Machine-learning estimates for known or invented materials (not simulated directly)

Tl3SnBr5 (P212121)
functional: ML-r²SCAN with spin–orbit coupling
α (VB spin splitting): 0.172 eV Å

RbNbIn2Te5 (P321)
functional: ML-r²SCAN with spin–orbit coupling
α (VB spin splitting): 0.300 eV Å

KCuYBr6 (P-31c)
functional: ML-r²SCAN with spin–orbit coupling
α (VB spin splitting): 0.000 eV Å

K5AuO2Cl2 (Pbam)
functional: ML-r²SCAN with spin–orbit coupling
α (VB spin splitting): 0.000 eV Å

C12H6F2O2S2 (P21/c)
functional: ML-r²SCAN with spin–orbit coupling
α (VB spin splitting): 0.000 eV Å

(NH4)2AgGaF6 (Fm-3m)
functional: ML-r²SCAN with spin–orbit coupling
α (VB spin splitting): 0.000 eV Å

Cs6BaBr8 (Fm-3m)
functional: ML-r²SCAN with spin–orbit coupling
α (VB spin splitting): 0.000 eV Å

Ba3Al2N4 (C2/c)
functional: ML-r²SCAN with spin–orbit coupling
α (VB spin splitting): 0.000 eV Å

K3Ni2HF6 (I4/mmm)
functional: ML-r²SCAN with spin–orbit coupling
α (VB spin splitting): 0.000 eV Å

Cs2FeCuH6 (P-3m1)
functional: ML-r²SCAN with spin–orbit coupling
α (VB spin splitting): 0.000 eV Å

Cs2CuGaP2 (Ibam)
functional: ML-r²SCAN with spin–orbit coupling
α (VB spin splitting): 0.000 eV Å

Na2InH4 (P21/c)
functional: ML-r²SCAN with spin–orbit coupling
α (VB spin splitting): 0.000 eV Å

ErInBr4 (C2/m)
functional: ML-r²SCAN with spin–orbit coupling
α (VB spin splitting): 0.000 eV Å

BaAgSeF (P4/nmm)
functional: ML-r²SCAN with spin–orbit coupling
α (VB spin splitting): 0.000 eV Å

GaSiAsSe (P-6m2)
functional: ML-r²SCAN with spin–orbit coupling
α (VB spin splitting): 0.106 eV Å

YBiF6 (Fm-3m)
functional: ML-r²SCAN with spin–orbit coupling
α (VB spin splitting): 0.000 eV Å